Machine-learning estimates, not calculations

## diamond-cubic carbon (space group Fd-3m, cubic), migration of the Cd(C)–V(C) pair, q=+2
estimated r²SCAN results
migration barrier: 8.6 eV